Surrogate-model predictions

estimated r2SCAN+rVV10 gives ScNbO4(110)/KrF2(101) an interface separation energy of 0.72 J/m2. estimated r2SCAN+rVV10 predicts that LaRu2(111)/Co2MnAl(111) has an interface separation energy of 3.51 J/m2. estimated r2SCAN+rVV10 predicts that hexagonal CdS(11-20)/AlF3(01-12) has an interface separation energy of 0.87 J/m2. estimated r2SCAN+rVV10 predicts that Ag(110)/NaLuS2(10-14) (remark: this method failed a lab check: work of separation) has an interface separation energy of 0.93 J/m2. estimated r2SCAN+rVV10 gives Sc3InN(100)/Ag3Sn(001) an interface separation energy of 2.08 J/m2. estimated r2SCAN+rVV10 gives MnSb(10-11)/MoSi2(101) an interface separation energy of 2.32 J/m2. estimated r2SCAN+rVV10 predicts that TiRu(100)/Ag2F(01-11) has an interface separation energy of 3.43 J/m2. estimated r2SCAN+rVV10 predicts that Pmn21 Ag3PSe4(010) on R-3m KYS2(0001) has an interface separation energy of 0.38 J/m2. estimated r2SCAN+rVV10 gives LaCd(100)/Ba3P4(010) (remark: this method failed a lab check: work of separation) an interface separation energy of 1.27 J/m2. estimated r2SCAN+rVV10 predicts that YbHg(110)/NbSe2(0001) has an interface separation energy of 1.96 J/m2. estimated r2SCAN+rVV10 predicts that FeNi(001)/TiAl3(001) has an interface separation energy of 3.55 J/m2. estimated r2SCAN+rVV10 predicts that ZrH2(112)/Al(110) has an interface separation energy of 2.01 J/m2. estimated r2SCAN+rVV10 predicts that BaZrN2(001)/NdOCl(001) has an interface separation energy of 0.5 J/m2. estimated r2SCAN+rVV10 predicts that Pt(110)/Mg(10-10) has an interface separation energy of 4.38 J/m2. estimated r2SCAN+rVV10 gives I4/mmm WSi2(101) on P-3m1 TiS2(0001) (remark: this method failed a lab check: work of separation) an interface separation energy of 1.05 J/m2. estimated r2SCAN+rVV10 gives ScSi(010)/cubic CdS(110) (remark: this method failed a lab check: work of separation) an interface separation energy of 1.34 J/m2.